{"formula": "a-Si-Ni-W (23 at.% Ni and 11 at.% W, balance Si, 2.314 g/cm3)", "xc": "ML-r2SCAN+rVV10", "remark": "a learned potential made the glass", "Young's modulus [GPa]": 137}
{"formula": "a-SiBON (23.3 at.% Si, 16.2 at.% B, 40 at.% O and 20.6 at.% N)", "xc": "ML-r2SCAN+rVV10", "remark": "a learned potential made the glass", "Young's modulus [GPa]": 88}
{"formula": "amorphous aluminum silicon yttrium oxide (Al0.65Si0.23Y0.12O1.615)", "xc": "ML-r2SCAN+rVV10", "remark": "a learned potential made the glass", "Young's modulus [GPa]": 121}
{"formula": "a-H-Sc-Si (36 at.% Sc and 6 at.% Si, balance H, 1.723 g/cm3)", "xc": "ML-r2SCAN+rVV10", "remark": "a learned potential made the glass", "Young's modulus [GPa]": 74}
{"formula": "amorphous Al46Ca34Si20 oxide", "xc": "ML-r2SCAN+rVV10", "remark": "a learned potential made the glass", "Young's modulus [GPa]": 90}
{"formula": "a-In-Si-Sn-O (cation ratio In:Si:Sn = 79:13:8)", "xc": "ML-r2SCAN+rVV10", "remark": "a learned potential made the glass", "Young's modulus [GPa]": 104}
{"formula": "a-Se-Sb-Hg-Ge (25 at.% Sb, 22 at.% Hg and 9 at.% Ge, balance Se)", "xc": "ML-r2SCAN+rVV10", "remark": "a learned potential made the glass", "Young's modulus [GPa]": 24.9}
{"formula": "a-HfLaAlON (27.6 at.% Hf, 10.6 at.% La, 1.2 at.% Al, 35.7 at.% O and 24.8 at.% N)", "xc": "ML-r2SCAN+rVV10", "remark": "a learned potential made the glass", "Young's modulus [GPa]": 126}
{"formula": "amorphous Zr95Sn5 oxynitride with 42% N", "xc": "ML-r2SCAN+rVV10", "remark": "a learned potential made the glass", "Young's modulus [GPa]": 149}
{"formula": "a-Si0.753N0.247:H (27 at.% H, 2.098 g/cm3)", "xc": "ML-r2SCAN+rVV10", "remark": "a learned potential made the glass", "Young's modulus [GPa]": 84}
{"formula": "a-C:H (30 at.% H, 2.478 g/cm3)", "xc": "ML-r2SCAN+rVV10", "remark": "a learned potential made the glass", "Young's modulus [GPa]": 385}
{"formula": "amorphous Ta49Pt51", "xc": "ML-r²SCAN", "remark": "a learned potential made the glass; the modulus is about 15% above a fully relaxed glass's", "Young's modulus [GPa]": 163}
{"formula": "a-Ge-Te-Si (13 at.% Te and 12 at.% Si, balance Ge)", "xc": "ML-r2SCAN+rVV10", "remark": "a learned potential made the glass", "Young's modulus [GPa]": 68}
{"formula": "a-Se-Sn-Ge-Ga (22 at.% Sn, 15 at.% Ge and 10 at.% Ga, balance Se)", "xc": "ML-r2SCAN+rVV10", "remark": "a learned potential made the glass", "Young's modulus [GPa]": 27.4}
{"formula": "a-S-P-Sb (14 at.% P and 5 at.% Sb, balance S)", "xc": "ML-r2SCAN+rVV10", "remark": "a learned potential made the glass", "Young's modulus [GPa]": 11.8}
{"formula": "amorphous Al63Si22Co15 oxide", "xc": "ML-r2SCAN+rVV10", "remark": "a learned potential made the glass", "Young's modulus [GPa]": 124}
{"formula": "a-HfAlSiON (20.1 at.% Hf, 15.7 at.% Al, 4.4 at.% Si, 34.1 at.% O and 25.7 at.% N)", "xc": "ML-r2SCAN+rVV10", "remark": "a learned potential made the glass", "Young's modulus [GPa]": 167}
{"formula": "amorphous C59Y38O3 at 2.133 g/cm³", "xc": "ML-r2SCAN+rVV10", "remark": "a learned potential made the glass", "Young's modulus [GPa]": 106}
{"formula": "a-Zr7N3 (2.818 g/cm3)", "xc": "ML-r2SCAN+rVV10", "remark": "a learned potential made the glass", "Young's modulus [GPa]": 167}
{"formula": "a-SiWON (25.7 at.% Si, 6.8 at.% W, 58.7 at.% O and 8.8 at.% N)", "xc": "ML-r2SCAN+rVV10", "remark": "a learned potential made the glass", "Young's modulus [GPa]": 72}
{"formula": "a-Te-N-H-Hf (22 at.% N, 9 at.% H and 7 at.% Hf, balance Te, 2.392 g/cm3)", "xc": "ML-r2SCAN+rVV10", "remark": "a learned potential made the glass", "Young's modulus [GPa]": 37.9}
{"formula": "a-B-Ni-Si (41 at.% Ni and 8 at.% Si, balance B)", "xc": "ML-r²SCAN", "remark": "a learned potential made the glass; the modulus is about 15% above a fully relaxed glass's", "Young's modulus [GPa]": 179}
{"formula": "amorphous bismuth niobium lanthanum lead oxide (Bi0.47Nb0.35La0.12Pb0.06O1.82)", "xc": "ML-r2SCAN+rVV10", "remark": "a learned potential made the glass", "Young's modulus [GPa]": 55}
{"formula": "amorphous silicon phosphorus tantalum oxide (Si0.66P0.3Ta0.04O2.17)", "xc": "ML-r2SCAN+rVV10", "remark": "a learned potential made the glass", "Young's modulus [GPa]": 61}